# Approximate values from a learned model for materials that may not exist

La7Co2Ag2 [Imm2, No. 44] / ML-r2SCAN meta-GGA / quasi-static Q_LSPR (−ε1/ε2) at 633 nm 0.37